Neural-network predictions for materials that may not exist (not simulated directly).

We ran ML-HSE on amorphous Se59Al41 oxynitride with 11% N (remark: a learned potential made the glass) and found that its predicted E_gap (incl. tail states) is 4.05 eV.
We ran ML-HSE on GeSiTeS glass (atomic ratio Ge:Si:Te:S = 25:17:7:51) (remark: a learned potential made the glass) and found that its predicted band gap excluding tail states is 2.50 eV.
When Si24.5Al6.9Ti3.1O65.5 glass is calculated with ML-r²SCAN (remark: a learned potential made the glass), the predicted E_gap (incl. tail states) is 3.32 eV.
We ran ML-HSE on amorphous Ge85Mg8Y7 oxide (remark: a learned potential made the glass) and found that its predicted E_gap (incl. tail states) is 4.60 eV.